the titanium (0001)/K-terminated potassium magnesium fluoride (001) interface was studied in ML-r²SCAN+rVV10 (remark: this method failed a lab check), where its ideal work of separation (W$_{sep}$) equals 0.56 J m-2.
Within ML-r²SCAN+rVV10, the cobalt aluminide (110)/tetragonal zirconia-structured zirconia (001) interface (remark: this method failed a lab check) is found to have an ideal work of separation (W$_{sep}$) of 1.43 J m-2.
Within ML-r²SCAN+rVV10, the palladium (111)/Hf-terminated strontium hafnate (101) interface (remark: this method failed a lab check) is found to have an ideal work of separation (W$_{sep}$) of 1.49 J m-2.
Within ML-r²SCAN+rVV10, W(110) on ReO3(110) (rhenium trioxide structure) (remark: this method failed a lab check) is found to have an ideal work of separation (W$_{sep}$) of 2.78 J m-2.